* monoclinic LaCuF₅ in C2/c, no. 15: ML-r²SCAN+U effective mass (holes) 12 m0
* amorphous Mg34Ti33Si33 oxide: ML-r2SCAN (remark: a learned potential made the glass) static relative permittivity 11
* Ni(111)/Ti-terminated 211 MAX-structured Ti₂AlC(0001): ML-r²SCAN+rVV10 (remark: this method failed a lab check) ideal work of separation (W_sep) 5.4 J m-2
* tetragonal Li₂ZnSnSe₄ in I4̄2m, no. 121: ML-HSE06 + SOC effective mass of electrons 0.26 m0
* trigonal La₂O₃(0001)/CaBr₂(100) interface: ML-r²SCAN+rVV10 (remark: this method failed a lab check) separation work 0.5 J m-2
* tetragonal La₄Nb₃Cu₃SnSb₄ in P4/mmm, no. 123: ML-r2SCAN predicted band gap Eg 0.0 eV
* Si(111)–YGa₂ interface: ML-r²SCAN with HSE06 band edges (remark: this method failed a lab check) n-type Schottky barrier 0.3 eV
* Sn in I41/amd, dilute Al solute: ML-r2SCAN solution energy relative to the elemental solute 0.4 eV
* monoclinic LiAs₃O₈ in C2/m, no. 12, (111) face: ML-r2SCAN γ_surf 0.7 J m-2
* triclinic Na₂Li₃Tl₃Br₁₄ in P1̄, no. 2: ML-HSE06 optical permittivity ε_opt 3.6
* (HfO₂)₀.₈₉(WO₃)₀.₁₁ glass: ML-r2SCAN (remark: a learned potential made the glass) static relative permittivity 18
* tetragonal Ba₃Ge₄S in I4/mcm, no. 140, (112) face: ML-r2SCAN γ_surf 0.5 J m-2
* orthorhombic Al₂SiO₅ in Pmmm, no. 47, V_O defect: ML-r²SCAN with HSE06 band edges (remark: further charges may be stable) ε(0/-1) − Ev 6.5 eV
* amorphous Se54La46 oxide: an ML model of a learned potential ρ 4.8 g cm⁻³
* monoclinic BaHgPb in C2/m, no. 12, (112̄) face: ML-r²SCAN+rVV10 WF 3.2 eV
* amorphous Y40Si36La24 oxynitride with 23% N: an ML model of a learned potential ρ 4.8 g cm⁻³